# Properties predicted by machine learning for materials that may not exist (not simulated directly)

We ran ML-r²SCAN on hexagonal GdZn3As3 (P63/mmc, no. 194) and found that its distance to the next conduction band of its spin is 0.0 eV.

We ran ML-r²SCAN+U on triclinic SrFe(SO4)2 (P-1, no. 2) and found that its distance to the next conduction band of its spin is 0.1 eV.

When triclinic ZnCr3InHgSe4O4 (P1, no. 1) is calculated with ML-r²SCAN, the distance to the next conduction band of its spin is 0.3 eV.

When MnSiN2 (Pna21) is calculated with ML-r²SCAN, the distance to the next conduction band of its spin is 0.0 eV.

When monoclinic Cu2P2O7 (C2/m, no. 12) is calculated with ML-r²SCAN, the distance to the next conduction band of its spin is 0.1 eV.

We ran ML-r²SCAN+rVV10 on triclinic C16H10Cu3N7S3 (P1, no. 1) and found that its distance to the next conduction band of its spin is 0.1 eV.

We ran ML-r²SCAN+rVV10 on orthorhombic CH7ClCuF2O6 (Pnma, no. 62) and found that its distance to the next conduction band of its spin is 0.0 eV.

When monoclinic SnCrZrSe4 (Cm, no. 8) is calculated with ML-r²SCAN, the distance to the next conduction band of its spin is 0.2 eV.

When trigonal NaCo(SO4)2 (P-3, no. 147) is calculated with ML-r²SCAN+U, the distance to the next conduction band of its spin is 0.1 eV.

When triclinic CuCoNb2O7 (P1, no. 1) is calculated with ML-r²SCAN+U, the distance to the next conduction band of its spin is 0.9 eV.

We ran ML-r²SCAN on rhombohedral RbRuF6 (R-3m, no. 166) and found that its distance to the next conduction band of its spin is 0.0 eV.

When orthorhombic C4H6CoO6 (P212121, no. 19) is calculated with ML-r²SCAN+U+rVV10, the distance to the next conduction band of its spin is 0.0 eV.

When trigonal Ba2YCr2F11 (P32, no. 145) is calculated with ML-r²SCAN+U, the distance to the next conduction band of its spin is 0.0 eV.

When rhombohedral MnCu2SnO6 (R3, no. 146) is calculated with ML-r²SCAN+U, the distance to the next conduction band of its spin is 0.2 eV.

We ran ML-r²SCAN+U on rhombohedral CoY2HfO6 (R3, no. 146) and found that its distance to the next conduction band of its spin is 0.3 eV.

We ran ML-r²SCAN+U on triclinic Al2VWS6 (P1, no. 1) and found that its distance to the next conduction band of its spin is 0.4 eV.

When cubic MnS2 (Pa-3, no. 205) is calculated with ML-r²SCAN, the distance to the next conduction band of its spin is 0.0 eV.

When trigonal RbNaCo2I8 (P-3, no. 147) is calculated with ML-r²SCAN+U+rVV10, the distance to the next conduction band of its spin is 0.0 eV.

When Rb2FeMnBr6 (P-1) is calculated with ML-r²SCAN+U+rVV10, the distance to the next conduction band of its spin is 0.1 eV.

We ran ML-r²SCAN+U on trigonal Sr3Co2O5Cl2 (P3, no. 143) and found that its distance to the next conduction band of its spin is 0.1 eV.

We ran ML-r²SCAN+U on monoclinic SrZrVO5 (C2/c, no. 15) and found that its distance to the next conduction band of its spin is 0.1 eV.

We ran ML-r²SCAN+U on Zr2V4NiO15 (P3m1) and found that its distance to the next conduction band of its spin is 0.1 eV.

When monoclinic SeLa2MoO6 (P21/c, no. 14) is calculated with ML-r²SCAN+U, the distance to the next conduction band of its spin is 0.0 eV.

When rhombohedral RbReF6 (R-3m, no. 166) is calculated with ML-r²SCAN, the distance to the next conduction band of its spin is 2.8 eV.